Surrogate-model predictions for possibly hypothetical materials.

rhombohedral Ba3 In2 Se6 Sr2 (space group #166), point defect Vac_Se×, selenium chemical potential at its upper limit; ML-r²SCAN+rVV10; formation energy E_f: 4.55 eV
cubic Al7 Ga1 (space group #225); ML-r²SCAN; formation enthalpy: 0.03 eV per atom
junction between Al0.375In0.625P and AlAs, (110) orientation, at the in-plane lattice constant of Ge; ML-HSE06 + spin-orbit coupling (remark: this method failed a lab check); valence band offset of In0.625Al0.375P with respect to AlAs: -0.05 eV
melt-quenched amorphous SrO/TiO2-doped GeO2 (9 mol% SrO and 8 mol% TiO2); ML-r²SCAN (remark: a learned potential made the glass); ΔE_form: -2.27 eV per atom